ML-RPBE gives the (001) facet of tetragonal TaRuPd₂ (space group I4/mmm) a RPBE-calculated adsorption energy E_ads for CO of -1.28 eV.

ML-r2SCAN predicts that the (Al_Si + Si_Al) defect complex in andalusite (Al₂SiO₅) (charge: 0) has an antisite pair formation energy (nearby sites) of 1.07 eV.

ML-HSE06 predicts that P at the S position in monoclinic Cu₂ZnSiSe₂S₂ (space group C2) (remark: further charges may be stable) has a (-/0) level relative to the valence band maximum of 0.61 eV.

ML-r2SCAN+rVV10 predicts that V(110) on ZnO(10−10) (wurtzite structure) (remark: this method failed a lab check) has an interface separation energy of 2.92 J m-2.